The (10-14) surface plane of rhombohedral BaSn7P12 (barium tin phosphide) (R-3) (from the bulk band edges) was studied in ML-r2SCAN meta-GGA, where its ionization energy equals 4.84 eV.

Within ML-r2SCAN meta-GGA, the (111) surface plane of cubic La3InO6 (lanthanum indium oxide) (Ia-3) (from the bulk band edges) is found to have an ionization energy of 5.29 eV.

the (001) monoclinic O48 Si23 Tc1 surface (C2) (from the bulk band edges) was studied in ML-HSE06 hybrid DFT, where its ionization energy equals 8.28 eV.

Within ML-r2SCAN meta-GGA, the (100) surface of CsRbGeO2S (Ima2) (from the bulk band edges) is found to have an ionization energy of 4.56 eV.